Estimates only: a machine-learned model predicted what each named method would give, and no value below is a calculation or measurement. Some random noise has been added.

In this work, the interfacial work of separation (both surfaces relaxed, impurity retained by the one that binds it more strongly) for a film of Au(111) on Ti-ended tetragonal perovskite-type PbTiO3(100) with a sheet density of 3.1e14 B atoms per cm² at the interface (remark: not checked against measurements) at the estimated r2SCAN level is about 0.86 J/m².
Estimated r2SCAN+rVV10 puts the relaxed separation energy per unit area for the Mg(0001)-on-MgO(001) (rock salt structure) interface carrying Al at an areal density of 10.3 nm^-2 (remark: this method failed a lab check: a work of adhesion's change between two substrates) at 0.5 J/m².
Estimated HSE06 trapping energy (energy released when the neutral cluster binds one more neutral interstitial) for the defect in germanium made by adding interstitial Cu to the S3V complex: about 2.1 eV.
Checked the estimated HSE06 neutral-pair binding energy for a vacancy left by a missing W atom as a nearest neighbour of Bi on the W sublattice in monolayer WSe2 and got about 1.1 eV.
The estimated HSE06 result for the neutral binding energy (referenced to the two isolated neutral defects, positive if pairing is favoured) of zinc-blende AlAs with an extra S atom between lattice sites sitting right next to an extra C atom between lattice sites is 1.6 eV.
Estimated r2SCAN puts the interfacial dopant segregation energy for a single W interstitial at the interface of TiAl2 (relaxed from COD 1528043) on Si(001) (remark: an idealized interface) at about -2.6 eV.
The estimated r2SCAN+rVV10 prediction for the work of separation after relaxation of TaN-ended TaN(11-21) (ε-TaN structure) coated with Cr(110), with 4.3 Al atoms per square nanometre at the boundary (remark: this method has passed no lab check, and failed one on pairs that react) is 3.3 J/m².
The short answer is that the estimated r2SCAN segregation energy per atom (most stable interface position minus a position inside the semiconductor) for the Bi/Si(001) interface with an extra Cr atom between lattice sites (remark: an idealized interface) is 0.19 eV.
As for the Bi-on-Si substitution at the amorphous Lu0.8Ti0.2O1.6/Si(001) interface (remark: an idealized interface; a learned potential made the glass), the minimum segregation energy (interface minus semiconductor interior, at the most favourable site) with estimated r2SCAN comes out at about -0.2 eV.
Our estimated HSE06 estimate of the association energy (energy released on pairing, with all species neutral) for TiO2 (I41/amd) containing the Ti vacancy and S on the O sublattice as nearest neighbours is 3.9 eV.
For the binding energy (neutral pair relative to its separate neutral parts, positive if bound) of a substitutional Ni atom next to one Mg atom in place of a host Ge atom in germanium, estimated HSE06 yields about 0.9 eV.
Note on an interstitial S atom at an interface site in the amorphous Dy0.6Hf0.4O1.7/SiGe3(001) stack (remark: an idealized interface; a learned potential made the glass): interface segregation energy with estimated r2SCAN is about -2.76 eV.
For an interface holding 13.3 N atoms per square nanometre between Au(111) and MoC(10-10) (tungsten carbide structure) (remark: not checked against measurements), the estimated r2SCAN work of adhesion (energy per area to part the interface into relaxed surfaces, leaving the impurity where the energy is lower) is 0.0 J/m2.
The predicted cumulative binding energy for a dopant-vacancy complex of composition Ga2Te2V in germanium (remark: all defects neutral), using estimated HSE06, is 5.87 eV.
